Estimated by a model fitted to DFT

Li (110) coating on Fe2P-structured Pd2Si (11−21) by ML-predicted r²SCAN+rVV10 (remark: this method has passed no lab check, and failed one on pairs that react) → work of separation 2.29 J/m²
Ag2F (01-11) (P-3m1)/MoB (001) (I4_1/amd) by ML-predicted r²SCAN+rVV10 → work of separation 2.23 J/m²
Ti3B4 (001) (Immm)/Mo2GaC (10-10) (P6_3/mmc) by ML-predicted r²SCAN+rVV10 → work of separation 4 J/m²
TiAl (110) (P4/mmm)/YCo5 (0001) (P6/mmm) by ML-predicted r²SCAN+rVV10 → work of separation 4.08 J/m²
Pm-3m Cu3Au(100) on I-42m Cu2CdSiTe4(001) by ML-predicted r²SCAN+rVV10 (remark: this method failed a lab check: work of separation) → work of separation 1.46 J/m²
Fm-3m LaS(100) on I-42d AgGaSe2(101) by ML-predicted r²SCAN+rVV10 (remark: this method failed a lab check: work of separation) → work of separation 1.29 J/m²
Sr4P2O (101) (I4/mmm)/LaRhO3 (110) (Pnma) by ML-predicted r²SCAN+rVV10 → work of separation 1.82 J/m²
I-42d CuBSe2(101) on Fd-3m Ge(110) by ML-predicted r²SCAN+rVV10 → work of separation 1.15 J/m²
Sc5Ge3 (0001) (P6_3/mcm)/Si (111) (Fd-3m) by ML-predicted r²SCAN+rVV10 (remark: this method failed a lab check: work of separation) → work of separation 2.87 J/m²
Sr2NI (0001) (R-3m)/SnF4 (001) (I4/mmm) by ML-predicted r²SCAN+rVV10 → work of separation 0.19 J/m²
YGe (001) (Cmcm)/Mo (110) (Im-3m) by ML-predicted r²SCAN+rVV10 → work of separation 2.89 J/m²
YGe3 (010) (Cmcm)/Sm2O2S (0001) (P-3m1) by ML-predicted r²SCAN+rVV10 (remark: this method failed a lab check: work of separation) → work of separation 1.56 J/m²
K (110) (Im-3m)/Sr2TiO4 (001) (I4/mmm) by ML-predicted r²SCAN+rVV10 (remark: this method failed a lab check: work of separation) → work of separation 0.29 J/m²
WC (10-10) (P-6m2)/Ca4As2O (101) (I4/mmm) by ML-predicted r²SCAN+rVV10 (remark: this method failed a lab check: work of separation) → work of separation 1.57 J/m²
SrHg (100) (Pm-3m)/GaAs (100) (F-43m) by ML-predicted r²SCAN+rVV10 (remark: this method failed a lab check: work of separation) → work of separation 2.28 J/m²
P63/mmc BN(0001) on Cmce P(010) by ML-predicted r²SCAN+rVV10 → work of separation 0.33 J/m²
LaCuO2 (01-12) (R-3m)/Sr2TiO4 (001) (I4/mmm) by ML-predicted r²SCAN+rVV10 → work of separation 1.09 J/m²
Ca3BiN (110) (Pm-3m)/CuInS2 (110) (I-42d) by ML-predicted r²SCAN+rVV10 → work of separation 1.1 J/m²
P-31c Ti3O(10-10) on P-3m1 TiSe2(0001) by ML-predicted r²SCAN+rVV10 → work of separation 2.14 J/m²
BAs (100) (F-43m)/TbN (100) (Fm-3m) by ML-predicted r²SCAN+rVV10 → work of separation 2.37 J/m²
YRh2 (100) (Fd-3m)/CaO (100) (Fm-3m) by ML-predicted r²SCAN+rVV10 (remark: this method failed a lab check: work of separation) → work of separation 1.1 J/m²
Pt3Ge2 (001) (Pnma)/BaO (100) (Fm-3m) by ML-predicted r²SCAN+rVV10 (remark: this method failed a lab check: work of separation) → work of separation 1.14 J/m²
BiOBr (001) (P4/nmm)/BaTe2 (112) (I4/mcm) by ML-predicted r²SCAN+rVV10 → work of separation 0.34 J/m²
In (001) (I4/mmm)/LiBr (100) (Fm-3m) by ML-predicted r²SCAN+rVV10 (remark: this method failed a lab check: work of separation) → work of separation 0.28 J/m²